ML-r²SCAN+rVV10 predicts that KAl(C2O4)2·4H2O (space group I41/a) has a m_h of 13.1 m0.